In2VO8As (Pmmn, #59); ML-r²SCAN; mean electron mass: 2.9 m_e
KCaCoH6 (P312); ML-r²SCAN; mean electron mass: 1.17 m_e
CaBe2Se3 (Cc, #9); ML-r²SCAN; mean electron mass: 0.57 m_e
Ir2ReK6Br18 (P-31m, #162); ML-r²SCAN+rVV10; mean electron mass: 5.9 m_e
Zn2CaRb3F9 (P-3m1, #164); ML-r²SCAN; mean electron mass: 0.51 m_e
Bi8Hg7Tl8BaF48 (Cm, #8); ML-r²SCAN+rVV10; mean electron mass: 1.74 m_e
BeNaKBr4 (R3, #146); ML-r²SCAN+rVV10; mean electron mass: 0.37 m_e
WRh2Sr3O9 (P6_3/mmc, #194); ML-r²SCAN; mean electron mass: 2.31 m_e
AgSr3F7 (Cmcm, #63); ML-r²SCAN; mean electron mass: 0.65 m_e
Pu3TlK2O12 (R-3m, #166); ML-r²SCAN+U; mean electron mass: 3.9 m_e
C28H22Cl2CuN6O2Te2 (P-1, #2); ML-r²SCAN+rVV10; mean electron mass: 14.9 m_e
Ti2CuMgO6 (R3, #146); ML-r²SCAN+U; mean electron mass: 12.8 m_e
Sc2GeSe4 (C2/m); ML-r²SCAN+rVV10; mean electron mass: 0.48 m_e
Cd3Ba4Li2As6 (P2_1, #4); ML-r²SCAN+rVV10; mean electron mass: 0.44 m_e
TaMnLaSrO6 (P2_1/c, #14); ML-r²SCAN+U; mean electron mass: 3.5 m_e
Rh9Ga2Cu3O18 (P-1, #2); ML-r²SCAN, without spin-orbit coupling, over all directions; mean electron mass: 1.71 m_e